Ba2Zn3Se5 (I4/mmm), (101) surface by ML-r2SCAN => surface energy 0.38 J/m²